Surrogate-model predictions for known or invented materials (not simulated directly)

ML-r²SCAN run on tetragonal La5Sc4 in I4/mmm, tetragonal finished: phonon-limited resistivity at 300 K = 130 μΩ cm
ML-r²SCAN run on trigonal Ti12Nb6V2B15N5 in P3m1, trigonal finished: phonon-limited resistivity at 300 K = 25.2 μΩ cm
ML-r²SCAN run on NaZrInSn6As9 in Cm finished: phonon-limited resistivity at 300 K = 98 μΩ cm
ML-r²SCAN run on tetragonal ZrPtSiPd in P4/nmm, tetragonal finished: phonon-limited resistivity at 300 K = 39.9 μΩ cm
ML-r²SCAN run on orthorhombic NdCu2In in Pna21, orthorhombic finished: phonon-limited resistivity at 300 K = 56 μΩ cm
ML-r²SCAN run on TbNiAl in P-62m finished: phonon-limited resistivity at 300 K = 42.3 μΩ cm
ML-PBEsol run on hexagonal Mn9Nb2V4Sn3 in P63/mmc, hexagonal finished: phonon-limited resistivity at 300 K = 179 μΩ cm
ML-r²SCAN run on trigonal La3Ag4Pd2Rh5W3 in P3m1, trigonal finished: phonon-limited resistivity at 300 K = 51 μΩ cm